According to ML-r²SCAN, PrGaGe$_2$O$_7$ (P2$_1$/c) has a vib. free energy (100 K) of 70.5 meV per atom.

At the ML-r2SCAN+U level, K$_3$MnF$_7$ (Cm) shows a vib. free energy (100 K) of 42.2 meV per atom.

According to ML-r²SCAN, Co$_4$In (Pm$\bar{3}$m) has a vib. free energy (100 K) of 27.8 meV per atom.

At the ML-r²SCAN level, ordered ScSi$_{0.5}$Ge$_{0.5}$Au (P$\bar{6}$m2) shows a vib. free energy (100 K) of 24.9 meV per atom.

According to ML-r²SCAN, Mg24PN15 (C2) has a vib. free energy (100 K) of 69.4 meV per atom.

At the ML-r²SCAN level, ordered Cd$_{0.5}$Zn$_{0.5}$S (P$\bar{4}$m2) shows a vib. free energy (100 K) of 30.5 meV per atom.

According to ML-r²SCAN, ZnSnSe$_2$ (I$\bar{4}$2d) has a vib. free energy (100 K) of 14.5 meV per atom.

At the ML-r2SCAN+U level, La$_2$GaVO$_6$ (P2$_1$/c) shows a vib. free energy (100 K) of 56.9 meV per atom.